A fitted model's guesses for possibly hypothetical materials (not first-principles results)

| crystal | symmetry | method | estimated band gap [eV] |
|---|---|---|---|
| CuV₄Te₈ | F4̄3m | ML-HSE06 | 0.0 |
| Ga2AlAsS3 | Cm | an ML model of an optimally tuned hybrid with spin-orbit coupling | 2.4 |
| Pb₂ZrSe₂S₂ | P4/m | ML-HSE06 | 1.4 |
| C18H14BrNO2S | P-1 | ML-HSE06 | 3.7 |
| CuPdP₂O₇ | Cc | ML-HSE06 with spin-orbit coupling | 3.0 |
| Bi3MnS6 | P21/m | ML-HSE06 | 0.8 |
| Rb₂CrVF₆ | Fm3̄m | ML-HSE06 | 2.9 |
| Na₆Al₂O₂(O₂)₃ | R3m | ML-GW (G₀W₀@HSE06) | 6.4 |
| Ca3P2F | Pbca | ML-HSE06 | 1.8 |
| Ba₂LuAg₅S₆ | C2/m | ML-HSE06 | 2.3 |
| YGe₃N₅ | P2₁2₁2₁ | ML-HSE06 | 3.8 |
| Hf₉Te₁₆ | Amm2 | ML-HSE06 | 0.0 |
| Ca2SiAs2P | Pnma | ML-HSE06 | 0.0 |
| V₃BiH₄S₈ | Pmma | ML-HSE06 | 1.1 |
| Rb₂U₃Te₈ | C2/m | ML-HSE06 | 0.1 |
| LiCd₂Zn₂AlS₆ | I4̄2d | ML-HSE06 | 3.3 |